| crystal | symmetry | method | result |
|---|---|---|---|
| tetragonal AlNaZr6 | P4/mmm | ML-r2SCAN | permittivity at 633 nm (ε1) -5.2 |
| tetragonal ScHo3GdKO8 | P4_2/m | ML-r2SCAN | hole polaron binding 347 meV |